Machine-learning estimates, not calculations

surrogate r²SCAN+rVV10 run on orthorhombic BaGeO₃(001)/rhombohedral La₄Ti₃O₁₂(011̄2) finished: work of separation per unit area = 1.2 J m-2
surrogate r²SCAN+rVV10 run on orthorhombic NiSi(011)/orthorhombic NdBO₃(100) (remark: this method failed a lab check: work of separation) finished: work of separation per unit area = 1.3 J m-2
surrogate r²SCAN+rVV10 run on cubic Li(110)/cubic GaAs(110) (remark: this method failed a lab check: work of separation) finished: work of separation per unit area = 1.6 J m-2
surrogate r²SCAN+rVV10 run on Fd-3m LaNi2(111) on Pm-3m HoMg(100) finished: work of separation per unit area = 2.3 J m-2
surrogate r²SCAN+rVV10 run on Fm-3m Pt(110) on Pn-3m Ag2O(100) (remark: this method failed a lab check: work of separation) finished: work of separation per unit area = 2.8 J m-2
surrogate r²SCAN+rVV10 run on Pm-3n Nb3Au(100) on Pnma Ir3Si4(100) finished: work of separation per unit area = 4 J m-2
surrogate r²SCAN+rVV10 run on trigonal MgI₂(0001)/hexagonal CaAgP(101̄0) finished: work of separation per unit area = 0.4 J m-2
surrogate r²SCAN+rVV10 run on tetragonal Co₂B(101)/cubic Pt(110) finished: work of separation per unit area = 5 J m-2
surrogate r²SCAN+rVV10 run on Fd-3m PrPt2(111) on Im-3m Nb(110) finished: work of separation per unit area = 3.5 J m-2
surrogate r²SCAN+rVV10 run on cubic LaRh₂(110)/cubic TmIn₃(110) finished: work of separation per unit area = 3.1 J m-2
surrogate r²SCAN+rVV10 run on Fm-3m Ir(110) on Pm-3m KMgF3(100) (remark: this method failed a lab check: work of separation) finished: work of separation per unit area = 0.7 J m-2
surrogate r²SCAN+rVV10 run on Pmn21 Cu2MgSiS4(010) on P63mc ZnO(10-10) finished: work of separation per unit area = 0.6 J m-2
surrogate r²SCAN+rVV10 run on C2/m BaBiO3(010) on P6222 CrSi2(10-10) finished: work of separation per unit area = 3.3 J m-2
surrogate r²SCAN+rVV10 run on cubic LuMg(111)/rhombohedral Ni₃S₂(213̄1) finished: work of separation per unit area = 3.4 J m-2
surrogate r²SCAN+rVV10 run on hexagonal MoTe₂(0001)/hexagonal SrIn₂P₂(0001) finished: work of separation per unit area = 0.7 J m-2
surrogate r²SCAN+rVV10 run on Ba(110) on RuB2(210) (ruthenium diboride structure) (remark: this method has passed no lab check, and failed one on pairs that react) finished: interface separation energy = 2.2 J m-2